# Properties predicted by machine learning for possibly hypothetical materials

Formula & Space group & System & Functional & Remark & Result \\
\hline
HCl & Cmc2$_1$, orthorhombic & - & ML-HSE06 hybrid DFT & - & predicted band gap 7.44 eV \\
Rh2Sn on Si(111) & - & - & ML-r²SCAN with HSE06 band edges & this method failed a lab check & electron barrier 0.64 eV \\
magnesium germanide Mg$_5$Ge$_4$ & Cmce, orthorhombic & (112) surface plane & ML-r2SCAN meta-GGA & - & surface energy 0.67 J/m² \\
Zr$_3$Ti on a-Al$_2$O$_3$ & - & - & ML-r2SCAN meta-GGA & a learned potential made the glass & unrelaxed work of separation 3.87 J/m² \\
Pm-3m MgAu(110) on F-43m HfPdSn(100) & - & - & ML-r²SCAN+rVV10 & this method failed a lab check & work of separation 2.03 J/m² \\
junction between Hg$_{0.125}$Zn$_{0.375}$Mg$_{0.5}$S$_{0.4375}$Se$_{0.5625}$ and Zn$_{0.375}$Cd$_{0.0625}$Mg$_{0.5625}$S$_{0.75}$Se$_{0.125}$Te$_{0.125}$, strained to Ge (110) & - & - & ML-HSE06 + SOC & this method failed a lab check & hole barrier from the first layer into the second -0.10 eV \\
TiSc$_2$C$_2$Se$_2$ & P$\bar{3}$m1, trigonal & (10$\bar{1}$1) surface plane & ML-r2SCAN meta-GGA & - & work function 4.46 eV \\
manganese aluminum arsenide Mn$_3$AlAs$_3$ & Cm, monoclinic & - & ML-r2SCAN meta-GGA & - & mean linear thermal expansion at 300 K 12.3 ppm/K \\